Estimated by a model fitted to DFT

* InGaZnO4 in P2/m, Na on Zn's site next to interstitial O, an ordered alloy: ML-HSE06 complex binding energy for (Na_Zn-O_i)^- formed from Na_Zn^- + O_i^0 (positive if bound) 0.32 eV
* 2H-WSe2 in P63/mmc, Ca on W's site next to Nb on W's site: surrogate HSE06 (remark: shallow levels aren't counted) (2-/3-) charge transition level above the VBM 1.25 eV
* zinc-blende GaP in F-43m, Al on Ga's site next to Hf on Ga's site: ML-predicted HSE06 complex binding energy for (Al_Ga-Hf_Ga)^+ formed from Al_Ga^0 + Hf_Ga^+ (positive if bound) 0.01 eV
* alpha-quartz SiO2 in P3221, As on O's site next to a vacancy of Si: ML-predicted HSE06 complex binding energy for n-type limit, E_F = E_c (positive if bound) -0.23 eV